Surrogate-model predictions

## silicon, Mn atom at an interstitial site beside Te replacing a Si atom
estimated HSE06 results
binding energy when E_F lies at the conduction band's bottom: 0.8 eV

## fluorite CeO2, complex of an Al_Ce substitution and a Ni atom at an interstitial site
ML-HSE06 results
charge-conserving binding energy for Al_Ce(+1) + Ni_i(+3) → Al_Ce–Ni_i(+4): 1.68 eV

## fluorite CaF2, In_Ca-Se_F pair
ML-estimated HSE06 results
remark: shallow levels aren't counted
+1/0 thermodynamic level (from VBM): 3.52 eV

## crystalline InGaZnO4, with Ga and Zn ordered in rows, Hf on Zn's site next to Si on O's site
surrogate HSE06 results
association energy for Hf_Zn(+2) + Si_O(-2) → Hf_Zn–Si_O(0): 1.78 eV

## rutile TiO2, complex of Mg at a Ti site and Nb substituting for Ti
ML-predicted HSE06 results
remark: shallow levels aren't counted
-1/-2 level, VBM-referenced: 3.23 eV

## Cu2O (Pn-3m), Br on O's site next to interstitial H
ML-predicted HSE06 results
remark: shallow levels aren't counted
CBM-referenced depth of ε(0/-1): 0.39 eV

## wurtzite AlN, Fe_i interstitial beside calcium at an aluminum site
surrogate HSE06 results
energy lowering upon pairing, Ca_Al(-1) + Fe_i(0) → Ca_Al–Fe_i(-1): 0.35 eV

## α-quartz SiO2, B on Si's site next to interstitial Cu
ML-predicted HSE06 results
remark: shallow levels aren't counted
(0/-2) level measured from the valence band maximum: 6.86 eV